ML estimates for possibly hypothetical materials:

Cd(0001) deposited on N-terminated Ti3AlN(111) | ML-r2SCAN+rVV10 (remark: this method failed a lab check) | ideal work of separation: 1.4 J m-2
C6H8Cl2N2O2Zn (space group P-1, #2) | ML-DFT-HSE06 | predicted band gap Eg: 4.5 eV
YScS3 (space group P21/m), In on Y's site, in the growth that favours it most | ML-r2SCAN+rVV10 with HSE06 band edges (remark: further charges may be stable) | formation energy with the Fermi level at midgap: 0.6 eV
CoFe3Ni6 (space group P4/mmm, #123) | ML-PBEsol + SOC | bulk resistivity at room temperature: 2.7 μΩ·cm